Surrogate-model predictions

When hexagonal Co(0001) on top of hexagonal PtSn(10-11) is calculated with estimated r2SCAN+rVV10, the interface separation energy is 3.2 J m-2.

We ran estimated r2SCAN+rVV10 on a Na(110)/MnP-type IrSi(011) stack (remark: this method has passed no lab check, and failed one on pairs that react) and found that its work of interfacial separation per unit area is 1.64 J m-2.

When tetragonal Zr2Ni(110) on top of 4H SiC(10-10) is calculated with estimated r2SCAN+rVV10 (remark: this method failed a lab check: work of separation), the interface separation energy is 4.1 J m-2.

When P63/mmc Ru2B3(10-12) on P4/mmm FePd(001) is calculated with estimated r2SCAN+rVV10, the interface separation energy is 5.03 J m-2.

We ran estimated r2SCAN+rVV10 on tetragonal SrNb4O6(001) on top of cubic BaZrO3(100) (remark: this method failed a lab check: work of separation) and found that its interface separation energy is 2.7 J m-2.

When tetragonal Ir3Si(001) on top of cubic MgTe2(100) is calculated with estimated r2SCAN+rVV10 (remark: this method failed a lab check: work of separation), the interface separation energy is 2.12 J m-2.

We ran estimated r2SCAN+rVV10 on trigonal Ti3O(10-11) on top of tetragonal MoO2(100) and found that its interface separation energy is 4.13 J m-2.

When hexagonal TaSi2(0001) on top of hexagonal LaCu2(0001) is calculated with estimated r2SCAN+rVV10, the interface separation energy is 3.64 J m-2.

We ran estimated r2SCAN+rVV10 on hexagonal MoTe2(0001) on top of rhombohedral AlF3(01-12) and found that its interface separation energy is 0.2 J m-2.

We ran estimated r2SCAN+rVV10 on tetragonal Sn(100) on top of cubic ZrMo2(110) and found that its interface separation energy is 3.3 J m-2.

When P4/nmm Ta2Se(001) on P63/mmc Pm(0001) is calculated with estimated r2SCAN+rVV10, the interface separation energy is 1.51 J m-2.

When P21/m V2O5(001) on I41/a HfGeO4(112) is calculated with estimated r2SCAN+rVV10, the interface separation energy is 0.59 J m-2.